Surrogate-model predictions

With ML-predicted r2SCAN+rVV10, we obtain for Ru(0001) deposited on TmTl(111) a work of separation of 3.15 J/m².
Calculations on Fe(111) deposited on CdSnP2(110) with ML-predicted r2SCAN+rVV10 (remark: this method failed a lab check: work of separation) yield a work of separation of 2.62 J/m².
With ML-predicted r2SCAN+rVV10, we obtain for Ni3P(100) deposited on NaRhO2(10-14) (remark: this method failed a lab check: work of separation) a work of separation of 2.02 J/m².
With ML-predicted r2SCAN+rVV10, we obtain for Cs(110) deposited on TaN(10-10) (P-6m2) a work of separation of 1.12 J/m².
With ML-predicted r2SCAN+rVV10, we obtain for RbLaO2(0001) deposited on rhombohedral MoS2(0001) a work of separation of 0.29 J/m².
With ML-predicted r2SCAN+rVV10, we obtain for Fd-3m SrPd2(111) on P63/mmc MoS2(0001) (remark: this method failed a lab check: work of separation) a work of separation of 1.24 J/m².
Calculations on NiAs(10-10) deposited on hexagonal NbN(10-12) with ML-predicted r2SCAN+rVV10 yield a work of separation of 3.3 J/m².
With ML-predicted r2SCAN+rVV10, we obtain for GdSb(100) deposited on YAg(111) a work of separation of 2.16 J/m².
Calculations on NaBr(110) deposited on AlInP2(112) [zincblende (110)] with ML-predicted r2SCAN+rVV10 yield a work of separation of 0.74 J/m².
With ML-predicted r2SCAN+rVV10, we obtain for Cc Cu2SiS3(010) on Fm-3m CoO(100) a work of separation of 0.78 J/m².
With ML-predicted r2SCAN+rVV10, we obtain for Hf2Ge(211) deposited on bcc W(110) a work of separation of 4.86 J/m².
Calculations on P63/mmc Ti2GaN(0001) on Pm-3m VRh3(111) with ML-predicted r2SCAN+rVV10 yield a work of separation of 5.44 J/m².
Calculations on NdTe(100) deposited on tetragonal GeO2(100) with ML-predicted r2SCAN+rVV10 (remark: this method failed a lab check: work of separation) yield a work of separation of 1.56 J/m².
Calculations on PtAl(100) deposited on Ti5Al2C3(0001) with ML-predicted r2SCAN+rVV10 yield a work of separation of 3.99 J/m².
Calculations on TaNi3(010) deposited on Ni3C(01-12) with ML-predicted r2SCAN+rVV10 yield a work of separation of 5.27 J/m².
With ML-predicted r2SCAN+rVV10, we obtain for Ti8C5(01-12) deposited on Sr3Ti2O7(001) (remark: this method failed a lab check: work of separation) a work of separation of 1.26 J/m².